Surrogate-model predictions

Sr₂Nb₅O₉(001)/Ho(101̄1) | surrogate r²SCAN+rVV10 | ideal work of separation (W_sep): 2.4 J/m²
Fe(100)/PtGe(011) | surrogate r²SCAN+rVV10 | ideal work of separation (W_sep): 2.7 J/m²
I41md TaAs(001) on P-421c Pd4S(001) | surrogate r²SCAN+rVV10 | ideal work of separation (W_sep): 4.4 J/m²
TaN(101̄0) [P6̄m2]/LaS(100) | surrogate r²SCAN+rVV10 | ideal work of separation (W_sep): 2 J/m²